Machine-learning estimates, not calculations

{"compound": "4H-SiC", "system": "Li–N complex (Li_i–N_i)", "method": "surrogate DFT-HSE06", "remark": "shallow levels aren't counted", "transition level below conduction band (+1/0) [eV]": 2.06}
{"compound": "InP", "system": "C–O complex (C_P–O_i)", "method": "ML-DFT-HSE06", "remark": "shallow levels aren't counted", "transition level below conduction band (+2/-1) [eV]": 1.25}
{"compound": "ordered Hf0.5Zr0.5O2", "space_group": "Pc", "system": "Te–H complex (Te_O–H_i), compositionally ordered alloy", "method": "ML-estimated DFT-HSE06", "remark": "shallow levels aren't counted", "transition level below conduction band (+5/+3) [eV]": 4.43}
{"compound": "monoclinic ZrO2", "system": "W–F complex (W_Zr–F_i)", "method": "ML-DFT-HSE06", "remark": "shallow levels aren't counted", "transition level below conduction band (+2/+1) [eV]": 4.55}
{"compound": "monoclinic HfO2", "space_group": "P21/c", "system": "Ta–Cu complex (Ta_Hf–Cu_i)", "method": "ML-DFT-HSE06", "remark": "shallow levels aren't counted", "transition level below conduction band (-1/-2) [eV]": 0.26}
{"compound": "tungstenite (WS2)", "space_group": "P63/mmc", "system": "Ga–vacancy complex (Ga_W–V_W)", "method": "ML-predicted DFT-HSE06", "remark": "shallow levels aren't counted", "transition level below conduction band (0/-1) [eV]": 1.21}
{"compound": "AlN", "system": "Fe–Sn complex (Fe_Al–Sn_Al)", "method": "ML-DFT-HSE06", "remark": "shallow levels aren't counted", "transition level below conduction band (+1/0) [eV]": 2.85}
{"compound": "2H-WSe2", "space_group": "P63/mmc", "system": "Ti on W's site next to a vacancy of Se", "method": "surrogate DFT-HSE06", "remark": "shallow levels aren't counted", "transition level below conduction band (-1/-2) [eV]": 0.66}
{"compound": "GaN", "system": "Sr–F complex (Sr_Ga–F_i)", "method": "ML-estimated DFT-HSE06", "remark": "shallow levels aren't counted", "transition level below conduction band (+1/0) [eV]": 2.83}
{"compound": "β-Si3N4", "system": "Sn–vacancy complex (Sn_Si–V_Si)", "method": "ML-DFT-HSE06", "remark": "shallow levels aren't counted", "transition level below conduction band (-4/-6) [eV]": 0.3}
{"compound": "ceria (CeO2)", "space_group": "Fm-3m", "system": "P–Mn complex (P_O–Mn_i)", "method": "ML-predicted DFT-HSE06", "remark": "shallow levels aren't counted", "transition level below conduction band (+4/+3) [eV]": 1.92}
{"compound": "CuAu-I ordered In0.5Ga0.5As", "system": "C–Cu complex (C_As–Cu_Ga), compositionally ordered alloy", "method": "ML-estimated DFT-HSE06", "remark": "shallow levels aren't counted", "transition level below conduction band (0/-1) [eV]": 0.55}
{"compound": "zircon-type HfSiO4", "system": "vacancy–C complex (V_Si–C_i)", "method": "ML-estimated DFT-HSE06", "remark": "shallow levels aren't counted", "transition level below conduction band (-4/-5) [eV]": 0.35}
{"compound": "monoclinic Ga2O3", "system": "pair made of C in an interstitial position and vanadium in an interstitial position", "method": "ML-estimated DFT-HSE06", "remark": "shallow levels aren't counted", "transition level below conduction band (+4/+3) [eV]": 2.73}
{"compound": "hexagonal La2O3", "system": "N–Nb complex (N_O–Nb_La)", "method": "surrogate DFT-HSE06", "remark": "shallow levels aren't counted", "transition level below conduction band (+4/+1) [eV]": 3.44}
{"compound": "Si", "system": "Mg–N complex (Mg_Si–N_i)", "method": "ML-estimated DFT-HSE06", "remark": "shallow levels aren't counted", "transition level below conduction band (0/-1) [eV]": 0.57}
{"compound": "C", "space_group": "Fd-3m", "system": "Ca on C's site next to interstitial Ni", "method": "ML-predicted DFT-HSE06", "remark": "shallow levels aren't counted", "transition level below conduction band (+2/+1) [eV]": 5.03}
{"compound": "tetragonal SrTiO3", "space_group": "I4/mcm", "system": "Hf on Sr's site next to Li on Ti's site", "method": "estimated DFT-HSE06", "remark": "shallow levels aren't counted", "transition level below conduction band (-1/-2) [eV]": 0.01}
{"compound": "rutile TiO2", "system": "S–W complex (S_O–W_Ti)", "method": "ML-estimated DFT-HSE06", "remark": "shallow levels aren't counted", "transition level below conduction band (+6/+4) [eV]": 2.22}
{"compound": "rutile SnO2", "space_group": "P42/mnm", "system": "C–Mg complex (C_Sn–Mg_Sn)", "method": "ML-estimated DFT-HSE06", "remark": "shallow levels aren't counted", "transition level below conduction band (+2/+1) [eV]": 2.63}
{"compound": "h-BN", "space_group": "P63/mmc", "system": "P on B's site next to Si on B's site", "method": "estimated DFT-HSE06", "remark": "shallow levels aren't counted", "transition level below conduction band (+2/+1) [eV]": 3.77}
{"compound": "InGaZnO4", "space_group": "P2/m", "system": "W–Fe complex (W_Zn–Fe_i), compositionally ordered alloy", "method": "ML-DFT-HSE06", "remark": "shallow levels aren't counted", "transition level below conduction band (+2/+1) [eV]": 0.31}
{"compound": "theta-Al2O3", "system": "Ba–Cl complex (Ba_Al–Cl_O)", "method": "ML-predicted DFT-HSE06", "remark": "shallow levels aren't counted", "transition level below conduction band (+2/+1) [eV]": 5.86}
{"compound": "ZnSe", "system": "Sn–Fe complex (Sn_Zn–Fe_i)", "method": "ML-predicted DFT-HSE06", "remark": "shallow levels aren't counted", "transition level below conduction band (+3/+2) [eV]": 1.72}